Estimated by a model fitted to DFT

## polar orthorhombic HfO2, W-on-Hf substitution immediately neighbouring Ta occupying one Hf site
estimated HSE06 results
remark: shallow levels aren't counted
+3/+2 charge-state transition energy above the VBM: 2.92 eV